| compound | symmetry | case | method | remark | result |
|---|---|---|---|---|---|
| CaGaTaO5 | C2/c | Ta on Ga's site, in the growth that favours it most | ML-r2SCAN with HSE06 band edges | further charges may be stable | formation energy ΔE<sub>f</sub> with the Fermi level at the center of the bandgap -1.01 eV |
| BaAgSeF | P4/nmm | Dy on Ag's site, in the growth that favours it most | ML-r2SCAN with HSE06 band edges | further charges may be stable | formation energy ΔE<sub>f</sub> with the Fermi level at the center of the bandgap 3.05 eV |
| rhombohedral PbI<sub>2</sub> | R-3m | interstitial hydrogen (H<sub>i</sub>) | an ML model of the study of a defect (r2SCAN+rVV10, against HSE06's band edges) | further charges may be stable | energy of formation of the defect with the Fermi energy at the gap centre, in the growth limit that favours it 2.02 eV |
| Sr3P4 | Fdd2 | Si on P's site, in the growth that favours it most | ML-r2SCAN+rVV10 with HSE06 band edges | further charges may be stable | formation energy ΔE<sub>f</sub> with the Fermi level at the center of the bandgap 1.64 eV |
| cubic In<sub>3</sub>AlAs<sub>4</sub> | P-43m | gold on the indium site (Au<sub>In</sub>) | an ML model of the study of a defect (r2SCAN+rVV10, against HSE06's band edges) | further charges may be stable | energy of formation of the defect with the Fermi energy at the gap centre, in the growth limit that favours it 1.70 eV |
| CaLi2S2 | P-3m1 | Bi on Ca's site, in the growth that favours it most | ML-r2SCAN with HSE06 band edges | further charges may be stable | formation energy ΔE<sub>f</sub> with the Fermi level at the center of the bandgap 0.71 eV |
| orthorhombic LiCuS | Pnma | vacant sulfur site (Va<sub>S</sub>), growth conditions most conducive to defect formation | ML-r2SCAN+rVV10 with HSE06 band edges | further charges may be stable | formation energy ΔE<sub>f</sub> with the Fermi level at the center of the bandgap 2.46 eV |
| monoclinic Cu<sub>2</sub>MgSiSeS<sub>3</sub> | Cm | nitrogen on the sulfur site (N<sub>S</sub>), growth conditions most conducive to defect formation | ML-r2SCAN with HSE06 band edges | further charges may be stable | formation energy ΔE<sub>f</sub> with the Fermi level at the center of the bandgap 1.89 eV |
| tetragonal PtS | P4<sub>2</sub>/m | antimony on the sulfur site (Sb<sub>S</sub>), growth conditions most conducive to defect formation | ML-r2SCAN with HSE06 band edges | further charges may be stable | formation energy ΔE<sub>f</sub> with the Fermi level at the center of the bandgap 1.54 eV |
| monoclinic LaBO<sub>3</sub> | P2<sub>1</sub>/m | promethium on the lanthanum site (Pm<sub>La</sub>), growth conditions most conducive to defect formation | ML-r2SCAN with HSE06 band edges | further charges may be stable | formation energy ΔE<sub>f</sub> with the Fermi level at the center of the bandgap 0.18 eV |
| tetragonal CdZn<sub>2</sub>BeS<sub>4</sub> | I-42m | oxygen on the sulfur site (O<sub>S</sub>) | an ML model of the study of a defect (r2SCAN+rVV10, against HSE06's band edges, with one trapped carrier's self-interaction removed) | further charges may be stable | energy of formation of the defect with the Fermi energy at the gap centre, in the growth limit that favours it 1.97 eV |
| Sb2TeS2 | R3m | Sb vacancy, in the growth that favours it most | ML-r2SCAN+rVV10 with HSE06 band edges | further charges may be stable | formation energy ΔE<sub>f</sub> with the Fermi level at the center of the bandgap 0.06 eV |
| SrY2Si3O10 | P-1 | Pd on O's site, in the growth that favours it most | ML-r2SCAN with HSE06 band edges | further charges may be stable | formation energy ΔE<sub>f</sub> with the Fermi level at the center of the bandgap 3.15 eV |
| cubic Ba<sub>2</sub>CdTeO<sub>6</sub> | Fm-3m | cadmium-on-tellurium antisite (Cd<sub>Te</sub>), growth conditions most conducive to defect formation | ML-r2SCAN with HSE06 band edges | further charges may be stable | formation energy ΔE<sub>f</sub> with the Fermi level at the center of the bandgap 5.47 eV |
| SbSiTe₃ | R3̄ | Bi atom occupying a Te lattice site (BiTe), in the growth that favours it most | ML-r2SCAN+rVV10 with HSE06 band edges | further charges may be stable | formation energy ΔE<sub>f</sub> with the Fermi level at the center of the bandgap 0.47 eV |
| monoclinic Mg<sub>2</sub>Si<sub>2</sub>As<sub>3</sub>P | C2 | gallium on the silicon site (Ga<sub>Si</sub>) | an ML model of the study of a defect (r2SCAN, against HSE06's band edges) | further charges may be stable | energy of formation of the defect with the Fermi energy at the gap centre, in the growth limit that favours it 0.51 eV |
| hexagonal Mg<sub>3</sub>GaN<sub>3</sub> | P6<sub>3</sub>/mmc | interstitial hydrogen (H<sub>i</sub>) | an ML model of the study of a defect (r2SCAN, against HSE06's band edges) | further charges may be stable | energy of formation of the defect with the Fermi energy at the gap centre, in the growth limit that favours it 0.09 eV |
| tetragonal Al<sub>2</sub>S<sub>3</sub> | - | interstitial hydrogen (H<sub>i</sub>), growth conditions most conducive to defect formation | ML-r2SCAN with HSE06 band edges | further charges may be stable | formation energy ΔE<sub>f</sub> with the Fermi level at the center of the bandgap 1.16 eV |
| tetragonal Cd<sub>3</sub>HgTe<sub>4</sub> | I-42m | nitrogen on the tellurium site (N<sub>Te</sub>), growth conditions most conducive to defect formation | ML-r2SCAN+rVV10 with HSE06 band edges | further charges may be stable | formation energy ΔE<sub>f</sub> with the Fermi level at the center of the bandgap 3.69 eV |
| tetragonal MgCd<sub>4</sub>Te<sub>5</sub> | I-4m2 | fluorine on the tellurium site (F<sub>Te</sub>), growth conditions most conducive to defect formation | ML-r2SCAN+rVV10 with HSE06 band edges | further charges may be stable | formation energy ΔE<sub>f</sub> with the Fermi level at the center of the bandgap 1.79 eV |
| tetragonal CuAl<sub>3</sub>As<sub>2</sub>Se<sub>2</sub> | P-4m2 | interstitial hydrogen (H<sub>i</sub>), growth conditions most conducive to defect formation | ML-r2SCAN with HSE06 band edges | further charges may be stable | formation energy ΔE<sub>f</sub> with the Fermi level at the center of the bandgap 1.72 eV |
| triclinic K<sub>3</sub>AlAs<sub>2</sub> | P-1 | silicon on the arsenic site (Si<sub>As</sub>), growth conditions most conducive to defect formation | ML-r2SCAN+rVV10 with HSE06 band edges | further charges may be stable | formation energy ΔE<sub>f</sub> with the Fermi level at the center of the bandgap 0.94 eV |
| cubic CsPO<sub>3</sub> | P2<sub>1</sub>3 | chlorine on the oxygen site (Cl<sub>O</sub>), growth conditions most conducive to defect formation | ML-r2SCAN with HSE06 band edges | further charges may be stable | formation energy ΔE<sub>f</sub> with the Fermi level at the center of the bandgap 1.62 eV |
| Si2SeS3 | Cm | Ca on S's site, in the growth that favours it most | ML-r2SCAN+rVV10 with HSE06 band edges | further charges may be stable | formation energy ΔE<sub>f</sub> with the Fermi level at the center of the bandgap 3.19 eV |